According to ML-DFT-HSE06, the C2H5KN3O3AsS2 (010) surface [P-1] (from the bulk band edges) has an ionization potential of 6.34 eV.
At the ML-r2SCAN+rVV10 level, the (-314) surface of MgZnGe2As3P [P1] (from the bulk band edges) shows an ionization potential of 5.20 eV.
According to ML-DFT-r2SCAN, the (110) surface of SnSeO4 [C2/c] (from the bulk band edges) has an ionization potential of 6.91 eV.
At the ML-DFT-HSE06 level, the As4 Ba2 Sr1 (010) surface [Fdd2] (from the bulk band edges) shows an ionization potential of 3.51 eV.
At the ML-DFT-HSE06 level, the (10-10) surface of Nd4Te3Se3 [P63/mmc] (from the bulk band edges) (remark: 4f levels left out) shows an ionization potential of 5.23 eV.
At the ML-DFT-HSE06 level, the As1 B1 Cd2 O6 (010) surface [Cmc2_1] (from the bulk band edges) shows an ionization potential of 8.47 eV.
According to ML-DFT-HSE06, the Ba1 O18 Sr6 Y6 Zr1 (3-2-12) surface [R-3] (from the bulk band edges) has an ionization potential of 5.45 eV.
According to ML-DFT-r2SCAN, the (0001) surface of Sr6IrO12 [R-3] (from the bulk band edges) has an ionization potential of 5.14 eV.
According to ML-DFT-r2SCAN, the Ba1 F1 Mg1 Sb1 (100) surface [P4/nmm] (from the bulk band edges) has an ionization potential of 3.73 eV.
At the ML-r2SCAN+rVV10 level, the (010) surface of CsScCdTe3 [Cmcm] (from the bulk band edges) shows an ionization potential of 2.55 eV.
At the ML-DFT-r2SCAN level, the Al3 Ga1 O6 (0001) surface [P-3m1] (from the bulk band edges) shows an ionization potential of 7.53 eV.
According to ML-DFT-r2SCAN, the (210) facet of zinc oxide (ZnO) [Fm-3m] (from the bulk band edges) has an ionization potential of 5.53 eV.
According to ML-DFT-HSE06, the Ca5 In1 Mn2 N12 Re3 (11-20) surface [P3m1] (from the bulk band edges) has an ionization potential of 3.69 eV.
At the ML-DFT-r2SCAN level, the (10-11) surface of KYbO2 [R-3m] (from the bulk band edges) shows an ionization potential of 2.70 eV.
At the ML-DFT-r2SCAN level, the (101) surface of MgCdTe2 [I-42d] (from the bulk band edges) shows an ionization potential of 6.00 eV.
According to ML-DFT-HSE06, the As3 P6 Sc1 (20-1) surface [P2_1/m] (from the bulk band edges) has an ionization potential of 4.99 eV.